- Ca₆K₂O₁₈Os₃Rb₄ (Pnma, no. 62): ML-r2SCAN shifted to the HSE06 gap estimated offset of the absorption onset above the band gap 0.031 eV